Estimates for ideal, clean interfaces

* β-Ta2N(0001) on top of orthorhombic PtF4(010): ML-r2SCAN+rVV10 (remark: this method failed a lab check: work of separation) W_sep 6.57 J m⁻²
* bcc Li(111) on top of hexagonal Dy(10-11): ML-r2SCAN+rVV10 W_sep 1.35 J m⁻²
* cubic RbCaF3(110) on top of orthorhombic Zn2SnO4(100) [spinel (110)]: ML-r2SCAN+rVV10 W_sep 1.44 J m⁻²
* hexagonal BaAg5(11-21) on top of fcc Al(111): ML-r2SCAN+rVV10 W_sep 1.76 J m⁻²
* rock-salt TbN(100) on top of cubic CaS(100): ML-r2SCAN+rVV10 W_sep 0.6 J m⁻²
* fcc Co(111) on top of cubic SrF2(111): ML-r2SCAN+rVV10 (remark: this method failed a lab check: work of separation) W_sep 0.45 J m⁻²
* delafossite PtCoO2(0001) on top of 1T'-MoTe2(001): ML-r2SCAN+rVV10 W_sep 2.6 J m⁻²
* P212121 ZnO2H2(001) on R-3c GaBO3(10-11): ML-r2SCAN+rVV10 W_sep 1.28 J m⁻²
* rhombohedral RbTbSe2(10-11) on top of cubic ZnSe(110): ML-r2SCAN+rVV10 W_sep 0.26 J m⁻²
* orthorhombic Pd7Se4(100) on top of hexagonal PtSb(10-10): ML-r2SCAN+rVV10 W_sep 1.7 J m⁻²
* P6/mmm MgB2(0001) on P-3m1 ThCu2P2(0001): ML-r2SCAN+rVV10 (remark: this method failed a lab check: work of separation) W_sep 2.07 J m⁻²
* fcc Ag(100) on top of rock-salt TbTe(100): ML-r2SCAN+rVV10 W_sep 1.23 J m⁻²